Al(111)/RhF3(01-12) by ML-r²SCAN+rVV10 → interfacial dipole shift -3.36 eV
TiS3(001)/NdOBr(001) by ML-r²SCAN+rVV10 → interfacial dipole shift -0.02 eV
P2/c InTaO4(110) on Fm-3m PbS(110) by ML-r²SCAN+rVV10 → interfacial dipole shift 0.53 eV
Y3TaO7(100)/FeAs2(001) by ML-r²SCAN+rVV10 → interfacial dipole shift -2.30 eV